These calculated values have been blurred a little, so none is exact

At the approximate HSE06 level, a complex of chlorine at a sulfur site and molybdenum in place of one tungsten atom in bulk 2H-WS2 shows a binding energy (positive if they attract) (Fermi level at the valence band's top) of 0.01 eV. According to approximate HSE06, the Ba_Hf-La_Hf complex in monoclinic HfO2 (P21/c) (remark: the host may rearrange around Ba_Hf–La_Hf(0); the host may rearrange around Ba_Hf(0)) has a E_B (neutral) of 0.05 eV. According to approximate HSE06, the O monovacancy immediately neighbouring Ge substituting for La in hexagonal La2O3 has a fixed-charge binding energy for Ge_La(-3) + v_O(0) → Ge_La–v_O(-3) of 1.45 eV. At the approximate r2SCAN level, diffusing Sb interstitials with charge +1 in Si3N4 (β-phase) shows a kinetic barrier to long-range diffusion (along [0 0 1]) of 0.08 eV. According to approximate HSE06, Ge at a Ga site beside Fe in place of one Ga atom in beta-Ga2O3 (C2/m) has a binding energy for E_F pinned at the conduction band's bottom of 0.65 eV. At the approximate HSE06 level, Be on Al's site next to Sc on Al's site in wurtzite AlN (P63mc) shows an energy of the 0/-1 transition above the valence band top of 0.97 eV. At the approximate HSE06 level, the Fe_Ga-S_N pair in wurtzite GaN (P63mc) shows a complex binding energy, Fe_Ga(0) + S_N(+1) → Fe_Ga–S_N(+1) of 0.48 eV. According to approximate HSE06, N substituting for Si in the first coordination shell of a single O interstitial in diamond cubic Si has a E_B (neutral) of 0.82 eV. According to approximate HSE06, P replacing a C atom paired with S replacing a C atom in 4H-SiC (remark: at or just beyond a band edge in HSE06) has an energy of the 0/-1 transition above the valence band top of 2.78 eV. At the approximate HSE06 level, one Mg atom in place of a host B atom and one N atom in place of a host B atom side by side in hexagonal BN (remark: Mg_B–N_B(-2) has rearranged away from the named sites; some electrons of Mg_B–N_B(-2) may be the host's own; the host may rearrange around Mg_B–N_B(-2)) shows an energy of the -1/-2 transition above the valence band top of 5.16 eV. At the approximate HSE06 level, an extra H atom between lattice sites and the Hf-on-Y substitution side by side in bixbyite Y2O3 shows a neutral binding energy of 3.72 eV. At the approximate HSE06 level, substitutional Al on the In site directly beside N substituting for O in bixbyite In2O3 (remark: the host may rearrange around Al_In–N_O(+3)) shows a location of ε(+3/+2) above the valence band edge of 1.71 eV.